These calculated values have been blurred a little, so none is exact.

Our approximate HSE estimate of the energy barrier for three-dimensional migration for diffusion of gallium-site silicon via gallium vacancies in zinc-blende gallium antimonide (F-43m, No. 216, charge state -2) is about 2.5 eV.
For the ΔE_m for migration in the (0 0 1) plane for diffusion of yttrium-site lanthanum via yttrium vacancies in rhombohedral yttrium oxyfluoride (R-3m, No. 166, charge state -3), the approximate HSE value is about 3.86 eV.
Modelling Zr migration by the vacancy mechanism in InP (F-43m, zinc-blende, on In's site, paired with a vacancy of In, charge -2) with approximate HSE, one finds that the energy barrier for three-dimensional migration is 1.5 eV.
The approximate HSE data give the E_mig along [0 1 0] for Be migration by the interstitial mechanism in YF3 (Pnma, orthorhombic, charge +2) as about 0.04 eV.
Using approximate HSE, we find that the energy barrier for three-dimensional migration for sulfur hopping between interstitial positions in zinc-blende ZnSe (F-43m, No. 216, charge state 0) is 0.26 eV.
Density functional theory with approximate r²SCAN puts the ΔE_m for migration in the (0 0 1) plane for Cl migration by the interstitial mechanism in InGaAs2 (P-4m2, ordered zinc-blende, charge -1) (remark: The lowest form's or the saddle's largest moves, in the smaller cell and then in HSE06, add up to over 0.8 Å, so HSE06's value is less sure) at about 0.14 eV.
The E_mig along [1 0 0] that approximate r²SCAN assigns to carbon hopping between interstitial positions in orthorhombic nickel monosilicide (Pnma, No. 62) is about 0.9 eV.
